formula  space group  method  predicted band gap [eV]
orthorhombic PSr  Pbca, No. 61  ML-r²SCAN+rVV10  1.01
triclinic Co<sub>2</sub>Ni<sub>4</sub>U<sub>3</sub>  P-1, No. 2  ML-DFT-r2SCAN  0.00